Estimates for ideal, clean interfaces

{"formula": "Fd-3m NdMg2(111) on Fm-3m PbS(110)", "xc": "ML-predicted r²SCAN+rVV10", "remark": "this method failed a lab check: work of separation", "work of separation [J/m²]": 1.87}
{"formula": "R3m KNO3(11-20) deposited on P63/mmc MoS2(0001)", "xc": "ML-predicted r²SCAN+rVV10", "work of separation [J/m²]": 0.26}
{"formula": "P6/mmm LaCu2(10-11) deposited on Pnma ZrGe(001)", "xc": "ML-predicted r²SCAN+rVV10", "work of separation [J/m²]": 2.07}
{"formula": "CuZn(110)–VN(001) interface", "xc": "ML-predicted r²SCAN+rVV10", "remark": "this method has passed no lab check, and failed one on pairs that react", "work of separation [J/m²]": 1.55}